AcHfZrNpO8 (Cc, no. 9) | ML-r2SCAN meta-GGA | first moment of the normalized phonon density of states: 320 cm⁻¹
barium zinc diphosphate (I-43m, no. 217) | ML-r2SCAN meta-GGA | first moment of the normalized phonon density of states: 467 cm⁻¹